Task: estimate the ML-r²SCAN result for LiSr2Ge6 (100) in Amm2.
Answer: workfunction 3.3 eV

Q: What does ML-r2SCAN+D3 give for Te0.7Sb0.22Ge0.08 glass (remark: a learned potential made the glass)?
A: The ΔE_f is 0.0 eV/atom.

Q: What does ML-r²SCAN give for a PdTe/AlGaN2(0001) Schottky contact?
A: The specific interface energy γ_i is 1.4 J/m².

Q: What does ML-r2SCAN+rVV10 give for K4Re2OCl10 in I4/mmm?
A: The conduction-band effective mass is 13 m_0.

Q: What does ML-r2SCAN+rVV10 give for Sr4SnP4 in P42/nmc?
A: The effective hole mass is 1.1 m_0.

Q: What does ML-r2SCAN+rVV10 give for a cubic ScPdSb(110)/zircon-type CaCrO4(100) junction (remark: this method failed a lab check)?
A: The work of separation (WoS) is 1.4 J/m².

Q: What does ML-r²SCAN give for BeSiP2 in I-42d?
A: The total (electronic + ionic) dielectric constant is 10.

Q: What does ML-r2SCAN+rVV10 give for La0.57Al0.25Te0.18O1.59 glass (remark: a learned potential made the glass)?
A: The tensile modulus is 73 GPa.

Task: estimate the ML-r2SCAN+rVV10 with HSE06 band edges result for cubic InP(110) with a hexagonal AuSn(10-10) overlayer (remark: this method failed a lab check).
Answer: E_c − E_F at the interface 0.5 eV

Q: What does ML-r²SCAN give for PdCu2AgAu (20-1) in C2/m?
A: The workfunction is 4.7 eV.

Q: What does an ML model of the study of adsorption in HSE06 (starting from r2SCAN's structures) give for TbNi3Cr2 (10-10) in P6/mmm?
A: The adsorption energy E_ads of N at the HSE06 level is -1.8 eV.

Task: estimate the ML-r2SCAN+rVV10 result for Sr2CaAg2S4 in C2/m (at 300 K).
Answer: κ_L (isotopically pure) 1.3 W/(m·K)

Q: What does ML-r2SCAN+rVV10 give for Pt3Sn(111) on Y2SiO5(001) (X2 oxyorthosilicate structure) (remark: this method failed a lab check)?
A: The interfacial cleavage energy is 1.1 J/m².

Task: estimate the ML-r2SCAN+rVV10 result for B0.57Al0.43Ox glass (remark: a learned potential made the glass).
Answer: dens. 2.4 g/cm³

Task: estimate the ML-r2SCAN, with HSE06's ε∞ result for HgMnSn2O6 in R3.
Answer: total (electronic + ionic) dielectric constant 14

Q: What does ML-r²SCAN give for ZrRhCo in Cmcm?
A: The formation energy per atom is -0.5 eV/atom.

Task: estimate the ML-r2SCAN with HSE06 band edges result for a Ti2N/Si(100) Schottky contact, with segregated In (remark: this method failed a lab check).
Answer: E_c − E_F at the interface 0.4 eV

Task: estimate the ML-HSE06 on a learned potential's paths result for O diffusion via vacancies in potassium metavanadate (KVO3) in Pbcn (ion charge: -2, path: the easiest).
Answer: migration barrier E_m 0.4 eV

Q: What does an ML model of a learned potential give for amorphous Si67Mg33 oxynitride with 14% N?
A: The dens. is 2.6 g/cm³.

Q: What does ML-r2SCAN+rVV10 with HSE06 band edges give for Re vacancy in AuRe3Se4 in P-1 (remark: further charges may be stable)?
A: The acceptor ionization energy (0/-1) is 0.6 eV.

Task: estimate the ML-r2SCAN+rVV10 result for Se0.44Ge0.23As0.2Te0.13 glass (remark: a learned potential made the glass).
Answer: dens. 4.6 g/cm³

Task: estimate the ML-r2SCAN+rVV10 result for a rhombohedral NaHoS2(0001)/trigonal CaI2(0001) junction (remark: this method failed a lab check).
Answer: work of separation (WoS) 0.2 J/m²

Q: What does ML-HSE give for BaZn2(PO4)2 in R-3?
A: The predicted band-gap energy is 6.1 eV.

Task: estimate the ML-r²SCAN result for Pd3As in I-4.
Answer: predicted band-gap energy 0.0 eV